Predictions of a model fitted to DFT for possibly hypothetical materials (not calculations)

- PbCl₆ in P1̄: ML-r2SCAN with spin–orbit coupling spin splitting Δ_CB 0.0 meV
- Zn₂In₁₅Cu₈P₇S₁₈ in P2/c: ML-r2SCAN with spin–orbit coupling spin splitting Δ_CB 0.0 meV
- Sr₃ScCoO₆ in R3̄c: ML-r2SCAN with spin–orbit coupling spin splitting Δ_CB 0.0 meV
- C10H20Br2O8 in P-4n2: ML-r2SCAN with spin–orbit coupling spin splitting Δ_CB 0.0 meV